However they are worded, all statements below give machine-learned estimates of the named method's results, not calculations or measurements. Some random noise has been added.

[estimated r2SCAN+rVV10] The interfacial work of separation (both surfaces relaxed, impurity retained by the one that binds it more strongly) for the W(110)/NbC(110) (rock salt structure) interface with 1.1e15 atoms/cm² of Al (remark: this method has passed no lab check, and failed one on pairs that react) is 3.80 J/m².
The estimated HSE06 data give the binding energy (neutral pair relative to its separate neutral parts, positive if bound) for a single Pd interstitial next to an extra Pd atom between lattice sites in SiGe as 1.21 eV.
Estimated dopant segregation energy (positive if the dopant prefers the semiconductor interior to every interface site) for the O interstitial sitting between the Mo3Ge film and the Ge(111) surface (remark: an idealized interface) (estimated r2SCAN): -0.2 eV.
Estimated r2SCAN puts the bulk-to-interface segregation energy for Sc2Pt on Si(111) with substitutional Sn on the Si site at the interface (remark: an idealized interface) at 0.0 eV.
Note that the estimated r2SCAN interface segregation energy (lowest-energy interface site minus semiconductor bulk site) for substitutional Mg on the Si site in the interfacial region of Zr3Cu4Si2/Si(110) (remark: an idealized interface) is -2.5 eV.
Result for the W(110)/B-type pentoxide-type Nb2O5(111) junction incorporating an amount of H equivalent to 1/4 ML (remark: this method failed a lab check: a work of adhesion's change between two substrates), estimated r2SCAN+rVV10 level, interfacial work of separation: about 1.6 J/m2.
Estimated r2SCAN predicts the interfacial dopant segregation energy for the In-on-Ge substitution at the boundary between Ge(111) and a film of Mo3Ge (remark: an idealized interface) to be -1.02 eV.
Next is Y occupying one Si site directly beside one Nb atom in an interstitial position in SiGe (F-43m) (remark: all defects neutral), where estimated HSE06 puts the defect-defect binding energy at about 2.11 eV.
The estimated HSE06 data give the neutral-pair binding energy for bulk 2H-MoS2 with a single Si atom replacing S sitting right next to Zr at a site normally held by Mo as 0.6 eV.
